Approximate values from a learned model for known or invented materials

Formula & Space group & Method & Hole density of states mass [m_e] \\
\hline
LiAg$_3$O$_2$ & Ibam, #72 & ML-DFT-r2SCAN & 1.18 \\
TlSb$_4$F$_{13}$ & P4$_2$/n, #86 & ML-DFT-r2SCAN & 7.8 \\
C18H30KN4O6S2 & P-1 & ML-r2SCAN+rVV10 & 9.5 \\
Mn$_2$VCl$_6$ & C2/m, #12 & ML-r2SCAN+U+rVV10 & 10.8 \\
Cs2Rb3Nb5O10F10 & P21/c & ML-DFT-r2SCAN & 8.2 \\
Li$_4$FeGe$_2$O$_7$ & P2$_1$2$_1$2$_1$, #19 & ML-r2SCAN+U & 24.6 \\
NaCdInF$_6$ & P4$_2$nm, #102 & ML-DFT-r2SCAN & 8.6 \\
C$_{19}$H$_{15}$NO$_3$S & P$\bar{1}$, #2 & ML-r2SCAN+rVV10 & 8.6 \\
Li$_3$Tl$_2$Br$_5$ & C2/m, #12 & ML-r2SCAN+rVV10 & 1.92 \\
YbCa$_4$O(PrO$_3$)$_3$ & R$\bar{3}$, #148 & ML-DFT-r2SCAN & 11.5 \\
Rb$_2$PuI$_4$Br$_2$ & C2/m, #12 & ML-r2SCAN+rVV10 & 2.20 \\
C24H30Cl2N2O6 & P-1 & ML-r2SCAN+rVV10 & 9.2 \\
BaEr$_2$NiO$_5$ & Immm, #71 & ML-r2SCAN+U & 2.95 \\
Ca$_2$MgBr$_6$ & P$\bar{3}$1m, #162 & ML-r2SCAN+rVV10 & 2.63 \\
Ba$_7$Cr(SnO$_3$)$_6$ & P$\bar{1}$, #2 & ML-r2SCAN+U & 2.76 \\
Y2ThGeON4 & I4/mcm & ML-DFT-r2SCAN & 1.52 \\